Estimated by a model fitted to DFT

[ML-predicted r2SCAN] 3C-SiC, S_C–V_C complex [0]: migration enthalpy = 4.24 eV
[surrogate HSE06] β-Ga2O3, Mo_Ga-Ti_Ga complex: binding energy of the complex formed via Mo_Ga(0) + Ti_Ga(0) → Mo_Ga–Ti_Ga(0) = 0.05 eV
[ML-estimated HSE06] θ-Al2O3, single Sr atom replacing Al adjacent to Zr substituting for Al: Fermi-level-dependent binding energy at the valence band's top = -0.17 eV
[ML-HSE06] monoclinic HfO2, extra, interstitial F atom paired with interstitial N (remark: shallow levels aren't counted): +2/+1 level relative to the VBM = 1.44 eV